Estimates, from a fitted model

For each compound: ML-estimated volume per atom [Å³]; ML-estimated melting point T_m [K]
C6H11OSi: 10.01, 293
scandium arsenate: 11.30, 1714
Ba3SnBr2 (Fddd): 41.3, 1297
CoAg2SnS4: 22.2, 1087
Ta3Si: 16.65, 2625
BaAg2Sb0.05As1.95: 23.2, 1291
CePt4As12: 19.49, 1353
K2MgFeC6O6 (P21/c): 14.15, 1042
Cs2Ti0.93Sn0.07Br6: 34.2, 856
YbEuSi4As7: 22.4, 1312
CsPrCrF6: 17.14, 1204
RbCe2Ag3S5: 24.2, 1397
Zr4Ga2RhCl7O4: 21.6, 1048
Ni3FeB: 9.89, 1373
K2ZnB9Se9: 21.9, 985
Nb2Te2O9 (P21/c, No. 14): 14.33, 1217
CaZn2As2O8: 13.77, 1378
Te2Hg3ICl: 32.1, 713
Yb2Ge5Pb: 21.3, 1093
Ca5B10Ni14: 11.48, 1693
Ba2CoGe2S7: 25.3, 1353
K3PrTi2O7: 15.67, 1560
Ga3Mo: 16.10, 1339
CsPt3N7O3: 17.10, 814
Na7P3S11: 22.5, 883
Ir0.42Cr0.58O2: 9.99, 1705
K2ScH2Cl5O: 21.9, 637
Te2NbCl6: 28.8, 564
Cl4H8PdSm4: 14.76, 1121
Sb2PtC3O3F13: 15.06, 404
CdH9C4SeBr2: 13.26, 432